Estimates, from a fitted model

For each compound: ML-estimated highest phonon frequency [cm⁻¹]; ML-estimated formation enthalpy [eV/atom]
Tm2Pb2O7 | 686, -2.4
Ti3Si0.8Ga0.2 (Fm-3m, No. 225) | 371, -0.48
Ca2MnMoO6 | 758, -2.7
AlAuN | 731, -0.75
Sm2Se3O9 (P2_1/c, No. 14) | 861, -2.1
Cr2GeO4 | 722, -2.1
TaNiSe2 | 282, -0.73
CuIr2N3 | 734, 0.22